These calculated values have been blurred a little, so none is exact

Compound, System, Method, Transition level for +1/0 relative to the VBM [eV]
monoclinic HfO2, Nb substituting for Hf, approximate HSE06, 3.8